* SnO$_{2}$(110)/ε-GaSe(0001) junction: ML-r2SCAN+rVV10 with HSE06 band edges valence-band offset (SnO$_{2}$ minus GaSe) -3.13 eV
* Si$_{0.25}$C$_{0.139}$N$_{0.611}$:H glass (28 at.% H, 2.708 g/cc): ML-r2SCAN+rVV10 (remark: a learned potential made the glass) Young's modulus E 204 GPa
* Fe$_{2}$Se$_{3}$ (ferric selenide) (space group R$\bar{3}$c), (01$\bar{1}$2) surface, from the bulk band edges: ML-HSE06 IP 5.76 eV
* Sr35PtO36 (space group Amm2): ML-r2SCAN bulk modulus B 89 GPa
* Mg3Fe8Cd (space group Pmmn): ML-r2SCAN E$_{f}$ 0.15 eV per atom
* interface of LaGaO$_{3}$ with LaGa$_{x}$Sc$_{1-x}$O$_{3}$ (x = 0.5) on a (001) BaTiO$_{3}$ substrate: an ML model of a dielectric-dependent hybrid + spin-orbit coupling (remark: this method failed a lab check) valence-band offset (LaGaO$_{3}$ minus LaGa$_{0.5}$Sc$_{0.5}$O$_{3}$) 0.00 eV
* ZnGeSiO$_{5}$ (space group P$\bar{1}$), V$_{Si}$ center, in the growth that favours it most: ML-r2SCAN with HSE06 band edges (remark: further charges may be stable) formation energy ΔE$_{f}$ with the Fermi level at the center of the bandgap 6.08 eV
* BaCa$_{2}$Bi$_{6}$Te$_{6}$S$_{6}$ (space group P2/m): ML-r2SCAN bulk modulus B 31.4 GPa